| crystal | space group | case | theory | electron work function [eV] |
|---|---|---|---|---|
| zirconium germanide Zr₃Ge | I-4 | (1 1 0) surface | ML-LDA | 3.58 |